Approximate values from a learned model:

Formula  Symmetry  Functional  Static ε$_r$
C$_{18}$H$_9$N$_5$  P-1, triclinic  ML-r2SCAN and r2SCAN+rVV10  4.5
Ge8 Mo3 O28 S1  Fddd, orthorhombic  ML-r2SCAN and r2SCAN+rVV10  12
Ca1 Se2 Zn1  Pna2$_1$, orthorhombic  ML-B3LYP  8
CaCu2(BO3)2  R-3  ML-HSE06  7
Br1 Mo1 O4 Sm1  P2$_1$/c, monoclinic  ML-r²SCAN  11
Cu5ZnF12  Pmn21  ML-PBEsol+U  7
Si3Sn2Hg5Sb10  I212121  ML-HSEsol  24
Ca4 Nb1 Ru1 S6 Se2  P1, triclinic  ML-r2SCAN and r2SCAN+rVV10  19
Hf1 O4 Zn2  P4$_3$22, tetragonal  ML-r2SCANh  15
MnGa2MoO8  Cmmm  ML-r2SCAN+U and HSE06  57
Cs1 S2 Sb1 Sn1 Te1  P-1, triclinic  ML-r2SCAN and r2SCAN+rVV10  15
B5 Ba4 Ga5 O35 Si5 Sr6  P2, monoclinic  ML-r²SCAN  11